Values estimated by a neural network for possibly hypothetical materials (not simulated directly):

| compound | symmetry | system | theory | remark | result |
|---|---|---|---|---|---|
| Zr5GeCa2 | #140 | Ge_Ca–Ca_Ge double antisite, charge: 0 | ML-r2SCAN | - | close anti-site pair energy 1.67 eV |
| Sc2Mg5Zn5 | Pmmm | - | ML-r2SCAN | - | E_form -0.16 eV/atom |
| amorphous La2O3–Ga2O3 (62 mol% La2O3, 38 mol% Ga2O3) | - | - | an ML model of a learned potential | - | density 5.45 g/cm^3 |
| BiNbF10 | #2 | - | ML-HSE06 | - | predicted energy band gap 5.02 eV |
| Sr5Bi2O2 | #123 | (112) surface | ML-r²SCAN+U+rVV10 | - | specific surface energy 0.79 J/m² |
| In7Ag20Sn | #15 | - | ML-r2SCAN | - | K0 89 GPa |
| Ca2SiO4 | C2/c | (112) surface, from the bulk band edges | ML-r2SCAN | - | ionization potential 5.75 eV |
| VNi3(101) [I4/mmm]/V2O5(001) [P2_1/m] junction | - | - | ML-r²SCAN+rVV10 | this method failed a lab check | interfacial work of separation 3.28 J/m² |